# Properties predicted by machine learning for materials that may not exist (not calculations)

Zr$_{3}$Co intermetallic in Pnma
functional: ML-r2SCAN meta-GGA
E$_{f}$: -0.12 eV atom⁻¹

CsLiZrSe$_{2}$O in Pnma
functional: ML-r2SCAN meta-GGA
electronic dielectric permittivity ε$_{el}$ (r2SCAN meta-GGA): 4.64

In$_{0.0625}$Ga$_{0.9375}$As$_{0.6875}$P$_{0.3125}$/In$_{0.5}$Al$_{0.5}$As$_{0.0625}$P$_{0.9375}$ heterostructure on InP(001)
functional: ML-HSE06 with spin–orbit coupling
remark: this method failed a lab check
CBM of In$_{0.5}$Al$_{0.5}$As$_{0.0625}$P$_{0.9375}$ relative to In$_{0.0625}$Ga$_{0.9375}$As$_{0.6875}$P$_{0.3125}$: 0.33 eV

P-3m1 SrZn2P2(0001) on Pmn21 Ag3PSe4(010)
functional: ML-r2SCAN+rVV10
remark: this method failed a lab check
interface separation energy: 0.60 J/m^2

KNb$_{x}$Sb$_{1-x}$O$_{3}$ (x = 0.25)/KNbO$_{3}$ heterostructure on Sr$_{0.5}$Pb$_{0.5}$Hf$_{0.25}$Sn$_{0.75}$O$_{3}$(001)
functional: an ML model of a dielectric-dependent hybrid with spin–orbit coupling
remark: this method failed a lab check
VBM of KNb$_{0.25}$Sb$_{0.75}$O$_{3}$ relative to KNbO$_{3}$: -0.37 eV

Zn$_{2}$PdS$_{4}$ (zinc palladium sulfide) in Pbam, point defect Mn$_{\mathrm{Zn}}$
functional: ML-r2SCAN with HSE06 band edges
remark: further charges may be stable
E(0/+) - E$_{VBM}$: 0.45 eV

Ca7NiTe8 in P63/mmc
functional: ML-r2SCAN meta-GGA
electronic dielectric permittivity ε$_{el}$ (r2SCAN meta-GGA): 7.13

elemental bismuth-II, single gallium impurity atom
functional: ML-r2SCAN+rVV10
E$_{sol}$ relative to the pure solute element: 0.42 eV

Y2SiO5 in P21/c, Fe on Y's site
functional: ML-r2SCAN with HSE06 band edges
remark: further charges may be stable
E(−/0) - E$_{VBM}$: 3.29 eV

1L-MoS$_{2}$ on a VSe$_{2}$ electrode
functional: ML-r2SCAN+rVV10
work of separation without relaxation: 0.31 J/m^2

La(111) on a PbWO$_{4}$(101) substrate
functional: ML-r2SCAN+rVV10
remark: this method failed a lab check
work of interfacial separation per unit area: 1.68 J/m^2

FrNaMgSe2 in I-4m2
functional: ML-HSE06 hybrid DFT
estimated energy gap: 3.10 eV

Rb$_{4}$Sr$_{3}$C$_{5}$O$_{15}$ in P$\bar{4}$2$_{1}$m
functional: ML-r2SCAN meta-GGA
m$_{h}$: 14.5 m_e

amorphous silicon magnesium scandium oxynitride (Si$_{0.5}$Mg$_{0.28}$Sc$_{0.22}$O$_{0.926}$N$_{0.456}$)
functional: an ML model of a learned potential
volumetric mass density: 3.01 g cm⁻³

Li$_{2}$BaSnS$_{4}$ (lithium barium tin sulfide) in I$\bar{4}$2m, (102) surface
functional: ML-r2SCAN meta-GGA
surface energy σ: 0.51 J/m^2

Tc solute in Al at 500 K
functional: ML-r2SCAN meta-GGA
Gibbs free energy of grain boundary segregation: -0.28 eV

AgW$_{3}$S$_{6}$(PS$_{4}$)$_{2}$ in P2$_{1}$/m
functional: ML-r2SCAN+U
remark: without LO-TO splitting
highest phonon wavenumber at q = 0 (without LO–TO splitting): 608 cm-1

Hf$_{3}$V$_{4}$O$_{16}$ (hafnium vanadium oxide) in I4/mmm
functional: ML-HSE06 hybrid DFT
high-frequency dielectric constant: 4.21

C$_{4}$H$_{8}$B$_{8}$O$_{2}$ in C2
functional: ML-r2SCAN+rVV10
electron effective mass: 3.2 m_e

Sr4La3In2Cu3 in Fmmm
functional: ML-r2SCAN meta-GGA
E$_{f}$: -0.22 eV atom⁻¹

Cs$_{2}$Rb$_{2}$OI$_{2}$(112) in I4/mmm
functional: ML-r2SCAN meta-GGA
surface energy σ: 0.15 J/m^2

amorphous antimony-tellurium-selenium (50 at.% Sb, 30 at.% Te and 20 at.% Se)
functional: ML-r2SCAN with HSE06's shift
remark: a learned potential made the glass; this method failed a lab check
estimated E$_{Tauc}$: 0.60 eV

K$_{2}$Nb$_{8}$N$_{4}$O$_{7}$ in Cmcm
functional: ML-r2SCAN meta-GGA
estimated energy gap: 0.00 eV

HfMoN$_{2}$ (hafnium molybdenum nitride) in R$\bar{3}$m, (01$\bar{1}$8) surface
functional: ML-r2SCAN meta-GGA
DFT-r2SCAN NH$_{3}$ adsorption energy: -1.05 eV

Sc4GaO in F-43m
functional: ML-r2SCAN meta-GGA
unscreened plasma frequency ω$_{p}$ from the r²SCAN functional: 1.45 eV

Zr$_{12}$Nb$_{3}$Pd$_{3}$N$_{13}$ (zirconium niobium palladium nitride) in R3m
functional: ML-DFT (PBEsol)
estimated energy gap: 0.00 eV

Ba$_{3}$Ag$_{4}$Ga$_{4}$ intermetallic in Immm
functional: ML-r2SCAN meta-GGA
plasma energy ħω_p: 3.49 eV

In$_{3}$SbAs$_{2}$S$_{9}$ in Cmc2$_{1}$
functional: ML-r2SCAN meta-GGA
static dielectric constant κ: 23.6

LaPr$_{2}$B$_{6}$Rh$_{9}$ in P2/m
functional: ML-DFT (PBEsol)
electron-phonon resistivity at 300 K: 32.7 micro-ohm cm

Pd$_{3}$AuGa intermetallic in P$\bar{1}$, ($\bar{1}$11) surface
functional: ML-r2SCAN meta-GGA
workfunction: 4.92 eV

CaPd$_{4}$B$_{4}$ (calcium palladium boride) in P4$_{2}$/n
functional: ML-r2SCAN meta-GGA
shear modulus: 50 GPa

Cmc2$_{1}$ Bi$_{2}$GeO$_{5}$(110) covered by Pm$\bar{3}$m CoAl(110)
functional: ML-r2SCAN+rVV10
remark: this method failed a lab check
interface separation energy: 1.42 J/m^2